Surrogate-model predictions for materials that may not exist.

We ran ML-r2SCAN+rVV10 on a learned potential's paths on Sn migration by the interstitial mechanism in NiPtSn6 (C2/m) (path: the easiest) and found that its migration energy ΔEm is 0.34 eV.
When migration of the Sr vacancy in monoclinic SrAs4 (P2_1/c) (ion charge: 2, path: the easiest) is calculated with ML-HSE06 on a learned potential's paths, the migration energy ΔEm is 1.06 eV.